ML-r²SCAN + spin-orbit coupling gives LiRbO [Cmce] a band gap Eg including spin-orbit coupling (r2SCAN) of 3.04 eV.